Machine-learning estimates, not calculations

| Formula | Method | Remark | Work of separation [J/m²] |
|---|---|---|---|
| Ti₆O(0001)/TbHg(111) stack | estimated r2SCAN+rVV10 | - | 3.14 |
| Pt₂Si(101)/Li(100) stack | estimated r2SCAN+rVV10 | - | 2.77 |
| Na(110) on RuB2(210) (ruthenium diboride structure) | estimated r2SCAN+rVV10 | this method has passed no lab check, and failed one on pairs that react | 1.76 |
| P4/nmm TaMoN(001) on Fm-3m NaI(100) | estimated r2SCAN+rVV10 | this method failed a lab check: work of separation | 0.63 |
| Fm-3m Fe3Al(111) on P63/mmc Ti3SiC2(0001) | estimated r2SCAN+rVV10 | - | 4.76 |
| Ti₃Se₄(10-10)/Lu₂Ti₂O₇(110) stack | estimated r2SCAN+rVV10 | this method failed a lab check: work of separation | 1.6 |
| I4/mmm TiGa3(001) on I4/m Nb5Te4(110) | estimated r2SCAN+rVV10 | - | 1.54 |
| Be(10-11)/La₂O₂Te(102) stack | estimated r2SCAN+rVV10 | this method failed a lab check: work of separation | 0.65 |
| TmTl(100)/BaAg₅(11-21) stack | estimated r2SCAN+rVV10 | - | 2.11 |
| TiN(001) deposited on NbN(001) (rock salt structure) | estimated r2SCAN+rVV10 | this method has passed no lab check, and failed one on pairs that react | 1.18 |
| Nb₃Si(100)/LiCl(100) stack | estimated r2SCAN+rVV10 | this method failed a lab check: work of separation | 0.71 |
| MoC(10-10)/Ac(111) stack | estimated r2SCAN+rVV10 | - | 3.44 |